Calculated results with some random noise added

When N on C's site next to O on C's site in 4H-SiC in P63mc is calculated with approximate HSE06, the binding energy (positive if they attract) (N_C(+1) + O_C(+2) → N_C–O_C(+3)) is -1.24 eV.

We ran approximate HSE06 on the nearest-neighbour configuration of N substituting for O and the Si-on-Al substitution in θ-Al2O3 and found that its depth of the +2/+1 level below the CBM is 5.84 eV.

We ran approximate HSE06 on N on O's site next to Sc on Hf's site in HfO2 in Pca21 and found that its +1/0 level below the conduction band minimum is 4.68 eV.

We ran approximate HSE06 on Ta at a site normally held by Hf with Al on the Hf sublattice as its nearest neighbour in HfZrO4 in Pc (an ordered alloy) and found that its +1/0 level, VBM-referenced is 1.01 eV.

When the H_i-H_i complex in diamond cubic Si in Fd-3m is calculated with approximate HSE06, the pair binding energy at total charge 0 is 2.1 eV.

We ran approximate HSE06 on the Zn_Ga substitutional defect in the first coordination shell of one Ca atom in place of a host Ga atom in wurtzite GaN in P63mc and found that its position of the -1/-2 level above the VBM is 0.91 eV.